Machine-learning estimates, not calculations

At the surrogate r²SCAN+rVV10 level, AgMg(110) on top of lanthanum aluminate (11−20) (rhombohedral perovskite type) (remark: this method failed a lab check: a work of adhesion's change between two substrates) shows a work of interfacial separation per unit area of 1.3 J/m2.
According to surrogate r²SCAN+rVV10, lead(001) on top of calcium zirconate (001) (orthorhombic perovskite type) (remark: this method failed a lab check: a work of adhesion's change between two substrates) has a work of interfacial separation per unit area of 0.45 J/m2.
At the surrogate r²SCAN+rVV10 level, a film of orthorhombic Hf3AlN(001) on tetragonal strontium orthotitanate (001) (remark: this method failed a lab check: work of separation) shows an interface separation energy of 1.34 J/m2.
At the surrogate r²SCAN+rVV10 level, a film of tetragonal tantalum phosphide (101) on cubic AuZn(100) shows an interface separation energy of 2.62 J/m2.
According to surrogate r²SCAN+rVV10, a film of hexagonal Mo2GaC(0001) on bcc cesium(111) has an interface separation energy of 0.81 J/m2.
According to surrogate r²SCAN+rVV10, a film of bcc niobium(111) on hexagonal palladium monotelluride (10-10) has an interface separation energy of 3.23 J/m2.
According to surrogate r²SCAN+rVV10, a film of cubic PtSn2(111) on monoclinic dicopper tin trisulfide (010) (remark: this method failed a lab check: work of separation) has an interface separation energy of 0.93 J/m2.
According to surrogate r²SCAN+rVV10, R-3m LiPb(10-11) on Pnma NaMgF3(101) (remark: this method failed a lab check: work of separation) has an interface separation energy of 0.75 J/m2.
At the surrogate r²SCAN+rVV10 level, a film of tetragonal tungsten disilicide (101) on cubic iron monosilicide (110) (remark: this method failed a lab check: work of separation) shows an interface separation energy of 3.92 J/m2.
According to surrogate r²SCAN+rVV10, a film of cubic cesium lead fluoride (110) on cubic gallium phosphide (110) has an interface separation energy of 0.53 J/m2.
According to surrogate r²SCAN+rVV10, a film of hexagonal vanadium aluminum carbide (0001) on orthorhombic Ca3VN3(001) (remark: this method failed a lab check: work of separation) has an interface separation energy of 2.42 J/m2.
According to surrogate r²SCAN+rVV10, a film of cubic TiW(111) [bcc (111)] on CaCu5-type ThIr5(11-21) has an interface separation energy of 5.24 J/m2.
According to surrogate r²SCAN+rVV10, a film of cubic LuRh2(110) on oP10-CrB4(100) has an interface separation energy of 4.53 J/m2.
At the surrogate r²SCAN+rVV10 level, P63/mmc PtSn(10-10) on Fm-3m K2SiF6(110) (remark: this method failed a lab check: work of separation) shows an interface separation energy of 0.31 J/m2.
According to surrogate r²SCAN+rVV10, a film of γ′-Cu3Al(100) on rhombohedral cadmium chloride (0001) (remark: this method failed a lab check: work of separation) has an interface separation energy of 0.23 J/m2.
According to surrogate r²SCAN+rVV10, a film of cubic Laves phase NdPt2(111) on tetragonal CuAu(101) has an interface separation energy of 2.8 J/m2.